Calculated results with some random noise added

When the Mg_Ga-Mn_Ga complex in wurtzite GaN in P63mc is calculated with approximate HSE06, the ε(+1/0) − E_V is 1.05 eV.

When C in place of one Al atom next to C on the O site in α-Al2O3 is calculated with approximate HSE06 (remark: a level of C_Al–C_O may be missing), the position of the 0/-1 level above the VBM is 3.69 eV.